Neural-network predictions for possibly hypothetical materials:

Crystal, Method, Remark, n-SBH [eV]
AlGaN2(000-1)/Yb interface, ML-r2SCAN with HSE06 band edges, this method failed a lab check, 1.73
Ta5Si3 on β-Ga2O3(100), ML-r2SCAN with HSE06 band edges, this method failed a lab check, 0.40
Y2Au on c-BN(001), ML-r2SCAN with HSE06 band edges, this method failed a lab check, 3.44
ZnO(0001)/VP interface, ML-r2SCAN with HSE06 band edges, this method failed a lab check, -0.28
AlGaN2(0001)/ErAu interface, ML-r2SCAN with HSE06 band edges, this method failed a lab check; 4f levels left out, 1.66
TaNi2Ga on InAs(001), ML-r2SCAN with HSE06 band edges, this method failed a lab check, -0.41
N-terminated diamond(110)/W2B interface, ML-r2SCAN with HSE06 band edges, this method failed a lab check, 2.52
H-terminated diamond(001)/VPd2 interface, ML-r2SCAN with HSE06 band edges, this method failed a lab check, 4.77
ZnO(000-1)/Pd3Pb interface, ML-r2SCAN with HSE06 band edges, this method failed a lab check, 0.67
Zr2Ni on O-terminated diamond(111), ML-r2SCAN with HSE06 band edges, this method failed a lab check, 3.62
c-BN(110)/AuCu interface, ML-r2SCAN with HSE06 band edges, this method failed a lab check, 2.52
Pd2As on AlGaN2(0001), ML-r2SCAN with HSE06 band edges, this method failed a lab check, 1.77
Si(111)/TaB2 interface, ML-r2SCAN with HSE06 band edges, this method failed a lab check, 0.52
H-terminated diamond(111)/GdB2 interface, ML-r2SCAN with HSE06 band edges, this method failed a lab check; 4f levels left out, 3.83
VSn2 on Ge(001), ML-r2SCAN with HSE06 band edges, this method failed a lab check, 0.70
3C-SiC(001)/CuS interface, ML-r2SCAN with HSE06 band edges, this method failed a lab check, 0.15
Ga2AsSb(001)/Nb3Ga interface, ML-r2SCAN with HSE06 band edges, this method failed a lab check, 0.11
"Si(001)/Zr6FeAl2 interface, with Sb segregated at the interface", ML-r2SCAN with HSE06 band edges, this method failed a lab check, 0.27
PtAl2 on 6H-SiC(000-1), ML-r2SCAN with HSE06 band edges, this method failed a lab check, 1.24
6H-SiC(000-1)/AuGa2 interface, ML-r2SCAN with HSE06 band edges, this method failed a lab check, 2.12
6H-SiC(0001)/TaMoN interface, ML-r2SCAN with HSE06 band edges, this method failed a lab check, 0.88
O-terminated diamond(001)/YSn3 interface, ML-r2SCAN with HSE06 band edges, this method failed a lab check, 3.99
YZn12 on Ga2AsP(001), ML-r2SCAN with HSE06 band edges, this method failed a lab check, 0.90
"Si(110)/NbCr2 interface, with Pd segregated at the interface", ML-r2SCAN with HSE06 band edges, this method failed a lab check, 0.55